Surrogate-model predictions

Calculations on the S_O-K_i pair in θ-Al2O3 with estimated HSE06 yield a binding energy for E_F pinned at mid-gap of 0.14 eV. Calculations on an Ag atom occupying a Si site paired with Zn replacing a Si atom in diamond cubic Si [Fd-3m] with ML-HSE06 yield a fixed-charge binding energy for Ag_Si(+1) + Zn_Si(0) → Ag_Si–Zn_Si(+1) of 1.73 eV. Calculations on Ag on Hf's site next to a vacancy of O in Hf0.5Zr0.5O2 in hafnia's polar orthorhombic form, with Hf and Zr in alternate (001) planes with surrogate HSE06 (remark: shallow levels aren't counted) yield a transition level below conduction band (-1/-3) of 1.22 eV. Calculations on the Si-on-C substitution with a vacant C site as its nearest neighbour in 4H-SiC [P63mc] with estimated HSE06 (remark: shallow levels aren't counted) yield a transition level above valence band (+1/0) of 1.52 eV. With surrogate HSE06, we obtain for Ba at a site normally held by Ga in the first coordination shell of the O_N substitutional defect in wurtzite GaN [P63mc] a binding energy (positive if they attract) (Ba_Ga(+1) + O_N(+1) → Ba_Ga–O_N(+2)) of 0.45 eV. With ML-estimated HSE06, we obtain for substitutional titanium on the lanthanum sublattice next to a vacant oxygen site in hexagonal La2O3 [P-3m1] a binding energy (positive if they attract) (Ti_La(+1) + v_O(+1) → Ti_La–v_O(+2)) of 0.4 eV. With surrogate HSE06, we obtain for a vacant W site paired with the Na_i defect at nearest-neighbour distance in 2H-WSe2 a neutral complex dissociation energy of 1.68 eV. With ML-estimated HSE06, we obtain for Be at an interstitial site as a nearest neighbour of the Cr interstitial in monoclinic HfO2 a fixed-charge binding energy (q = +4) of -0.59 eV.